Estimates for ideal, clean interfaces

Q: What does estimated r²SCAN+rVV10 give for MgPd(110) (Pm-3m) on Y2BiO2(103) (I4/mmm)?
A: The work of separation is 1.46 J/m².

Q: What does estimated r²SCAN+rVV10 give for iron platinum (001) (P4/mmm) on chromium tetraboride (001) (Pnnm)?
A: The work of separation is 4.62 J/m².